Approximate values from a learned model for real and hypothetical materials (not first-principles results).

[ML-r2SCAN+rVV10 with HSE06 band edges] Ga(010)/Ca-ended CaZrO₃(010): n-type Schottky barrier height = 1.63 eV
[ML-r2SCAN+rVV10 with HSE06 band edges] Pt(001)/SnO₂(101): n-type Schottky barrier height = 0.38 eV